Machine-learning estimates for known or invented materials (not first-principles results).

- MgNbSeI in Pmc21: ML-HSEsol static permittivity 12.9
- rhombohedral Rb3FeBr6 in R-3m, no. 166: ML-HSE06 electronic permittivity 3.10
- Pd(110) contact to ML ZrS3: ML-r2SCAN+rVV10 with HSE06 band edges (remark: this method failed a lab check) electron barrier 0.47 eV
- tetragonal Al2GeTe in I-42d, no. 122: ML-r2SCAN mean lattice thermal conductivity with one isotope of each element at 300 K by the Boltzmann equation in r2SCAN 24.0 W/(m K)
- MoSi2(110) contact to ML MoSSe (Se side down): ML-r2SCAN+rVV10 unrelaxed work of separation 0.77 J/m²
- monoclinic Tl2WF6 in P21/c, no. 14, (100)-oriented surface, from the bulk band edges: ML-r2SCAN+U ionization energy 5.38 eV
- rhombohedral Pb8La15CoO32 in R-3m, no. 166: ML-HSE06 predicted band gap 2.82 eV
- a-Se78Sb11Ge11: ML-r2SCAN+rVV10 (remark: a learned potential made the glass) formation energy -0.07 eV/atom
- F-terminated diamond(110)/TaGe2 interface: ML-r2SCAN interface energy -2.99 J/m²
- amorphous Ta2O5-doped SiO2 (2 mol% Ta2O5): ML-HSE06 (remark: a learned potential made the glass) predicted gap with tail states 6.22 eV
- tetragonal Nb8Mo3W12C13 in I4/m, no. 87: ML-PBEsol bulk modulus 321 GPa
- IrO2(110) contact to ML Bi2Se3: ML-r2SCAN+rVV10 unrelaxed work of separation 1.09 J/m²
- tetragonal Ba3CaSn12 in P4/mmm, no. 123: ML-r2SCAN bulk modulus 40.9 GPa
- Y2ZrSi2 in Immm, (100) surface: ML-r2SCAN work function 3.45 eV
- tetragonal Na4Al9Re11Si9 in P4/nmm, no. 129: ML-r2SCAN+rVV10 energy of formation -0.36 eV/atom
- SiO2(100) [P41212] on top of TiO2(101) [P42/mnm]: ML-r2SCAN+rVV10 (remark: this method failed a lab check) work of separation 2.80 J/m²